formula & space group & system & functional & remark & predicted energy gap at the surface [eV] \\
\hline
MnFeW2O6(001) slab & C2/c, monoclinic & - & ML-r2SCAN+U & - & 1.4 \\
Rb3VO4 & C2/c & (11-1) surface & ML-r2SCAN & - & 3.7 \\
Ca4As2O(001) slab & I4/mmm, tetragonal & - & ML-r2SCAN & - & 1.4 \\
RaBrF(111) slab & P4/nmm, tetragonal & - & ML-r2SCAN & - & 5.0 \\
ZnY2O4(001) slab & Pnma, orthorhombic & - & ML-r2SCAN & - & 3.5 \\
calcium magnesium oxide (CaMgO2) & Pnma, orthorhombic & (101) face & ML-r2SCAN & - & 3.0 \\
samarium oxybromide (SmOBr) & P4/nmm, tetragonal & (001) face & ML-r2SCAN & 4f levels left out & 4.8 \\
PbS6O9F8(100) slab & P-1, triclinic & - & ML-r2SCAN+rVV10 & - & 3.9 \\